A fitted model's guesses for known or invented materials (not simulated directly):

Formula  Method  Remark  Separation work [J/m²]
tetragonal TiAl3(101)/tetragonal CaGeN2(101)  ML-r2SCAN+rVV10  this method failed a lab check  2.63